Estimates for ideal, clean interfaces

Mo3Ga(110) (Pm-3n) on GeTe(11-20) (R3m); surrogate r²SCAN+rVV10 (remark: this method failed a lab check: work of separation); work of separation per unit area 3.08 J m-2
PdGa(110) (P213) on Na2HgO2(110) (I4/mmm); surrogate r²SCAN+rVV10 (remark: this method failed a lab check: work of separation); work of separation per unit area 1.08 J m-2
K2SnCl6(110) (Fm-3m) on Bi2MgO6(110) (P42/mnm); surrogate r²SCAN+rVV10; work of separation per unit area 0.4 J m-2
P6322 Ni3N(10-11) on I4/mmm Rb2HgO2(001); surrogate r²SCAN+rVV10 (remark: this method failed a lab check: work of separation); work of separation per unit area 0.49 J m-2
CuAu3(110) (Pm-3m) on NbIr3(100) (Pm-3m); surrogate r²SCAN+rVV10; work of separation per unit area 4.26 J m-2
interface between Zr(0001) and SrO(001) (rock salt type); surrogate r²SCAN+rVV10 (remark: this method failed a lab check: a work of adhesion's change between two substrates); interface separation energy 1.43 J m-2
Cu(100) (Fm-3m) on PdSe2(001) (Pbca); surrogate r²SCAN+rVV10 (remark: this method failed a lab check: work of separation); work of separation per unit area 1.5 J m-2
AgMg(110) on Nb2C(0001) (anti-CdI2 structure); surrogate r²SCAN+rVV10 (remark: this method has passed no lab check, and failed one on pairs that react); interface separation energy 3.21 J m-2
Pm-3m HoRh(110) on Pm-3m TiRu(100); surrogate r²SCAN+rVV10; work of separation per unit area 3.74 J m-2
Cmcm LaRh(010) on Fm-3m Na2Se(110); surrogate r²SCAN+rVV10 (remark: this method failed a lab check: work of separation); work of separation per unit area 0.59 J m-2
Pm-3m SrHg(100) on Pnma CaZrO3(010); surrogate r²SCAN+rVV10 (remark: this method failed a lab check: work of separation); work of separation per unit area 1.63 J m-2
Mo5Si3(100) (I4/mcm) on ZrGeO4(001) (I41/a); surrogate r²SCAN+rVV10 (remark: this method failed a lab check: work of separation); work of separation per unit area 1.6 J m-2
I4/mmm ZrAl3(001) on Pm-3m Pd3Sn(100); surrogate r²SCAN+rVV10; work of separation per unit area 5.27 J m-2
P4/mmm TiAlN2(001) [rock salt (100)] on Im-3m K(100); surrogate r²SCAN+rVV10; work of separation per unit area 0.38 J m-2
LiZn(110) (Fd-3m) on Ir3Ge7(110) (Im-3m); surrogate r²SCAN+rVV10; work of separation per unit area 2.44 J m-2
Co(10-10) (P63/mmc) on MoSi2(001) (I4/mmm); surrogate r²SCAN+rVV10; work of separation per unit area 3.93 J m-2